Estimates, from a fitted model

For each compound: ML-estimated longitudinal sound velocity [km s⁻¹]; ML-estimated atomic volume [Å³]; ML-estimated Debye temperature θ_D [K]; ML-estimated formation enthalpy per atom [eV per atom]
Ni7Co is 6.0 10.92 465 -0.03
OCl2 is 2.74 22.5 158 0.02
GeCl2 is 3.04 26.0 184 -0.9
Pd2SrS4 is 4.10 21.0 253 -0.9
Ti2Hf is 4.57 19.28 286 -0.03
Fe3.02CuCo0.051Ta0.009P1.92 is 6.1 11.91 461 -0.39
Ni2C is 6.2 9.23 448 0.07
K8Cd12.6Cu5.4Sb28 (Pm-3n, cubic) is 3.10 29.8 167 -0.22